These calculated values have been blurred a little, so none is exact

monoclinic HfO2 (P21/c), interstitial H next to interstitial O | approximate HSE06 | E$_{bind}$ (positive if bound) for neutral defects: 3.2 eV